amorphous Sn57Ge23In15Zn5 oxide was studied in ML-r2SCAN with HSE06's shift (remark: a learned potential made the glass; this method failed a lab check), where its estimated Tauc gap equals 2.43 eV. amorphous Sb21Si18Te61 was studied in ML-r2SCAN+D3 (remark: a learned potential made the glass), where its estimated band gap excluding tail states equals 1.21 eV. C3H8OBr2 in P2, No. 3 was studied in ML-HSE06, where its high-frequency dielectric constant ε∞ equals 2.61. Cs2ZnMnF6 in Fm-3m, No. 225 was studied in ML-r2SCAN+U (remark: without LO-TO splitting), where its highest optical phonon frequency at Γ equals 438 cm⁻¹. InCu3Ag3SnAu8 in I41/a, No. 88 was studied in ML-r2SCAN, quasi-harmonic to first order, where its mean linear thermal expansion coefficient at room temperature from r2SCAN equals 20.3 10⁻⁶/K. Within ML-r2SCAN and r2SCAN+rVV10, CsBa2NaBi2Se6 in P21/m is found to have a high-frequency dielectric constant ε∞ of 7.06. Within ML-r2SCAN, V3MoS6 in P6322, No. 182 is found to have an enthalpy of formation of -1.10 eV/atom. The (01-15) surface of Hf2Re3Mn in R3m was studied in ML-r2SCAN, where its surface energy per unit area equals 2.93 J/m². a-Si0.51Al0.49O1.411N0.23 was studied in ML-r2SCAN+rVV10 (remark: a learned potential made the glass), where its energy of formation equals -2.75 eV/atom. CdNbF6 in C2/m, No. 12 was studied in ML-r2SCAN and HSE06, where its εs equals 6.22. Within ML-r2SCAN, an isolated Te solute atom in face-centered cubic Rh is found to have a heat of solution ΔH_sol from the pure element of 0.37 eV. the Ni2In/InAlAs2(110) contact was studied in ML-r2SCAN with HSE06 band edges (remark: this method failed a lab check), where its n-type barrier height equals 0.58 eV. Within ML-r2SCAN with HSE06 band edges, Ge_N in SrMg3TiN4 in I41/a, No. 88 (Δμ at the growth limit of lowest defect ΔHf) (remark: further charges may be stable) is found to have a formation energy ΔEf with the Fermi level at the center of the bandgap of 3.21 eV. The (311) surface plane of HfZn5 in F-43m, No. 216 was studied in ML-r2SCAN, where its work function φ equals 4.25 eV. Within ML-r2SCAN+rVV10, CdGa2SiAs4 in I-4, No. 82 is found to have a shear modulus of 40.0 GPa. Sb and Y on each other's sites in YSb3S6 in P-1 (charge: 0) was studied in ML-r2SCAN+rVV10, where its close anti-site pair energy equals 0.53 eV. TiAl3(101) on top of RuGa2(010) was studied in ML-r2SCAN+rVV10 (remark: this method failed a lab check), where its W_sep equals 3.50 J/m². Within ML-r2SCAN, Lu4TiGe2O12 in C2/m, No. 12 (temperature: 300) is found to have an isotope-pure κph at room temperature, averaged over directions (BTE, r2SCAN) of 9.7 W/(m K). Within ML-r2SCAN+rVV10, a-(ZrO2)0.486(HfO2)0.432(Al2O3)0.081 (remark: a learned potential made the glass) is found to have a mass density of 6.90 g cm⁻³. Within ML-r2SCAN, Hf2Ta4Si6Rh3 in C2/m, No. 12 is found to have an enthalpy of formation of -0.77 eV/atom. Within ML-r2SCAN, ZnPbO3 in P-1, No. 2 is found to have a shear modulus of 37.6 GPa. Within an ML model of a learned potential, amorphous Sb18Ge12As11Se59 is found to have a mass density of 4.57 g cm⁻³. Within ML-r2SCAN+rVV10 with HSE06 band edges, Pd3Te2(110) on MgO(100) (remark: this method failed a lab check) is found to have an n-type barrier height of 4.22 eV. Within ML-r2SCAN, Sc2Ti28Re10AgOsC36 in Pm, No. 6 is found to have an estimated energy gap of 0.00 eV. Within ML-HSE06, Ba4Ho3V(BNb3)8 in Pmmm (remark: 4f levels left out) is found to have an estimated energy gap of 0.00 eV. β-Al0.75In0.5Ga0.75O3/β-Al1.25In0.5Ga0.25O3 on β-Al0.25In0.5Ga1.25O3(010) was studied in an ML model of a dielectric-dependent hybrid+SOC (remark: this method failed a lab check), where its valence-band edge of β-Al0.75In0.5Ga0.75O3 above that of β-Al1.25In0.5Ga0.25O3 equals 0.16 eV. Within an ML model of a dielectric-dependent hybrid+SOC, a NaSbO3/Ca0.5Pb0.5Hf0.5Ge0.5O3 heterostructure (substrate: SrTiO3(001)) (remark: this method failed a lab check) is found to have a valence-band edge of NaSbO3 above that of Ca0.5Pb0.5Hf0.5Ge0.5O3 of -1.86 eV. Within ML-r2SCAN+rVV10 with HSE06 band edges, V_Sr in Sr2ZnBiSb in P21/m, No. 11 (Δμ at the growth limit of lowest defect ΔHf) (remark: further charges may be stable) is found to have a formation energy ΔEf with the Fermi level at the center of the bandgap of 1.52 eV. a SrZrO3/AgNbO3 heterostructure (substrate: SrTiO3(001)) was studied in an ML model of a dielectric-dependent hybrid+SOC (remark: this method failed a lab check), where its valence-band edge of SrZrO3 above that of AgNbO3 equals -1.27 eV. Within ML-HSE06+D3, CsSi3BP4 in C2/m, No. 12 is found to have an enthalpy of formation of -0.32 eV/atom. Within ML-r2SCAN, K2Mg3TiMnZnSe8 in P21, No. 4 is found to have a shear modulus of 11.6 GPa. AgMg(110) in contact with rutile-structured MgF2(110) was studied in ML-r2SCAN+rVV10 (remark: this method failed a lab check), where its W_sep equals 0.72 J/m².